Predictions of a model fitted to DFT (not calculations).

La2Nb12Se33 in Cmmm by ML-DFT (r2SCAN) -> energy of formation -1.00 eV/atom
ZnCO3 in R-3c, Cl substitutional on O by ML-hybrid DFT (HSE06) (remark: further charges may be stable) -> transition level above valence band (+1/0) 4.25 eV
a-Al2O3/crystalline VZr interface by ML-DFT (r2SCAN) (remark: a learned potential made the glass; this method failed a lab check) -> effective work function 3.54 eV
amorphous In0.4Ge0.12Sb0.48 by ML-r2SCAN with HSE06's shift (remark: a learned potential made the glass; this method failed a lab check) -> predicted Tauc gap 0.27 eV
cubic Mo(111)/orthorhombic PtO2(110) Schottky contact by ML-r2SCAN+rVV10 with HSE06 band edges (remark: this method failed a lab check) -> electron barrier 0.96 eV
amorphous Co0.6C0.15H0.25 (ρ = 2.053 g/cm³) by ML-r2SCAN+rVV10 (remark: a learned potential made the glass) -> Young's modulus 164 GPa
AgSb5 in Cmmm by ML-r2SCAN+rVV10 -> plasma frequency 7.72 eV
ReSi/H-terminated diamond(111) by ML-r2SCAN with HSE06 band edges (remark: this method failed a lab check) -> electron barrier 4.90 eV
YbMg2N2 in Cm by ML-DFT (r2SCAN) -> shear modulus 66 GPa
LaAl0.25Sc0.75O3/YLuO3 on YScO3(001) by an ML model of a dielectric-dependent hybrid with spin–orbit coupling (remark: this method failed a lab check) -> hole barrier from the first layer into the second -0.38 eV
W, isolated Sb impurity by ML-DFT (r2SCAN) -> heat of solution from its element 2.21 eV
Ge(SeO3)2 in Pa-3, Al substitutional on Ge by ML-r2SCAN with HSE06 band edges (remark: further charges may be stable) -> transition level above valence band (0/-1) 1.25 eV
a-SiO2/(Mo,Tc)O_x/a-HfO2 (Mo:Tc = 50:50 in the interlayer) by ML-DFT (r2SCAN) (remark: a learned potential made the glass; this method failed a lab check; the HfO2 is largely crystalline) -> threshold shift -0.226 V
amorphous W0.27B0.73 (ρ = 2.156 g/cm³) by ML-r2SCAN+rVV10 (remark: a learned potential made the glass) -> formation energy 0.12 eV/atom
HfSc5Te2P3 in R-3c by ML-DFT (r2SCAN) -> energy of formation -1.47 eV/atom
Ge/ZnS0.3125Te0.6875 heterojunction (substrate: GaAs(001)) by ML-HSE06 with spin–orbit coupling (remark: this method failed a lab check) -> hole barrier from the first layer into the second 0.66 eV
hexagonal AlB2(10-11)/orthorhombic SiB3(110) Schottky contact by ML-r2SCAN+rVV10 with HSE06 band edges (remark: this method failed a lab check) -> electron barrier 0.96 eV
Y3Fe7B2 in R-3m, Y/Fe site exchange, charge: 0 by ML-DFT (r2SCAN) -> energy to exchange two nearby atoms 2.69 eV
Hf2Pd2AlSb in I-42d, Se substitutional on Sb by ML-hybrid DFT (HSE06) (remark: further charges may be stable) -> transition level above valence band (+1/0) 0.65 eV
La4Al5V5Mo in P3m1 by ML-DFT (r2SCAN) -> plasma frequency 1.62 eV
ScInMoO6 in Pnc2 by ML-hybrid DFT (HSE06) -> predicted band gap 3.60 eV
AcReO2 in P6_3/mmc, temperature: 300 by ML-DFT (r2SCAN) -> mean lattice thermal conductivity with one isotope of each element at 300 K by the Boltzmann equation in r2SCAN 14.0 W/(m K)
AuPAs2 in C2/m by ML-DFT (r2SCAN) -> plasma frequency 5.59 eV
Ba14PaGe8Te8 in Cm by ML-DFT (r2SCAN) -> electronic permittivity by r2SCAN 8.5